Formula	Space group	Functional	Hole mass (along c) [m_e]
CdZrO3	R-3	ML-r2SCAN meta-GGA	3
Dy3InSe3S3	I4/m, #87	ML-r2SCAN+rVV10	0.5
Sr5Nb2O10	C2, #5	ML-r2SCAN meta-GGA	9
Cs2BeBr2Cl2	I4/mmm, #139	ML-r2SCAN+rVV10	5
Ca3Y2N4	Pnnm, #58	ML-r2SCAN meta-GGA	1.2
ScAuSe2	P6_3/mmc, #194	ML-r2SCAN+rVV10	0.5
Sr6ScAl(GaO3)6	R-3, #148	ML-r2SCAN meta-GGA	8
ordered Na0.5K0.5O	R-3m, #166	ML-r2SCAN meta-GGA	6